Properties predicted by machine learning for possibly hypothetical materials

We ran ML-r2SCAN+U on NiPd3O4 in Pnnm and found that its electron effective mass is 1.3 m_e.

We ran ML-r2SCAN+rVV10 on Tl2AgCaCl5 (thallium silver calcium chloride) in #12 and found that its electron effective mass is 0.7 m_e.

We ran ML-r2SCAN+rVV10 on In3ZrF7 (indium zirconium fluoride) in #1 and found that its electron effective mass is 0.7 m_e.

We ran ML-r2SCAN on BaMgTiTe4 (barium magnesium titanium telluride) in #82 and found that its electron effective mass is 2.3 m_e.

When K2AgP (potassium silver phosphide) in #63 is calculated with ML-r2SCAN+rVV10, the electron effective mass is 0.4 m_e.

We ran ML-r2SCAN+rVV10 on Rb4LaY3S8 (rubidium lanthanum yttrium sulfide) in #166 and found that its electron effective mass is 0.6 m_e.

We ran ML-r2SCAN on AlCuGeSe4 in I212121 and found that its electron effective mass is 0.4 m_e.

We ran ML-r2SCAN on Pr2Te2O4(SeO3)4·H2O in C2/c and found that its electron effective mass is 3 m_e.

We ran ML-r2SCAN on CsNa3Be4Rh4F24 in #163 and found that its electron effective mass is 21 m_e.

We ran ML-r2SCAN on Al16C8SeS7 in I-4 and found that its electron effective mass is 0.4 m_e.

We ran ML-r2SCAN+rVV10 on Au2SiSe3 in #58 and found that its electron effective mass is 0.4 m_e.

When KAcS2 (potassium actinium sulfide) in #166 is calculated with ML-r2SCAN+rVV10, the electron effective mass is 0.6 m_e.

When C2H3KCl10O3 in #14 is calculated with ML-r2SCAN+rVV10, the electron effective mass is 4 m_e.

We ran ML-r2SCAN on RbIO3 (rubidium iodate) in #161 and found that its electron effective mass is 0.7 m_e.

We ran ML-r2SCAN on ZrSO5 in #15 and found that its electron effective mass is 1.7 m_e.

When YF3 (yttrium fluoride) in #15 is calculated with ML-r2SCAN, the electron effective mass is 2.7 m_e.

We ran ML-r2SCAN+rVV10 on C18H20O8P2Pb in C2 and found that its electron effective mass is 4 m_e.

When Al4O4Te3 in #43 is calculated with ML-r2SCAN+rVV10, without spin-orbit coupling, over all directions, the electron effective mass is 0.3 m_e.

When Bi3ScMo2O12 (bismuth scandium molybdenum oxide) in #15 is calculated with ML-HSE06 with spin-orbit coupling where it matters, over all directions, the electron effective mass is 2.4 m_e.

We ran ML-r2SCAN+rVV10 on K2CaI2Cl2 in #139 and found that its electron effective mass is 0.4 m_e.

We ran ML-r2SCAN on Na4Ti2Al2ZnCr4S16 in C2/m and found that its electron effective mass is 2.3 m_e.

We ran ML-r2SCAN+rVV10 on CdCr2SeS3 in #44 and found that its electron effective mass is 0.6 m_e.

When C6H4BO2Cl in #2 is calculated with ML-r2SCAN+rVV10, the electron effective mass is 4 m_e.

We ran ML-r2SCAN on Cs3HgCd2F9 (cesium mercury cadmium fluoride) in #164 and found that its electron effective mass is 0.5 m_e.